Surrogate-model predictions for known or invented materials.

Formula  Space group  Theory  Result
SrCaZnF6  P-31c  ML-r2SCAN meta-GGA  Debye-averaged speed of sound 2.9 km/s
SrMnZnP2  P1  ML-r2SCAN meta-GGA  saturation magnetic polarisation Js 0.00 T
NaAcFeH6  Pbca  ML-r2SCAN shifted to the HSE06 gap  estimated excess of the optical onset over the energy gap 0.17 eV
LaYNiPd  P-3m1  ML-r2SCAN meta-GGA  shear wave velocity 1.7 km/s